Output of a DFT surrogate for materials that may not exist (not simulated directly).

Au(100) contact on SrBi2Ta2O9(110)
functional: ML-r2SCAN+rVV10 with HSE06 band edges
remark: this method failed a lab check
φ_Bp: 2.82 eV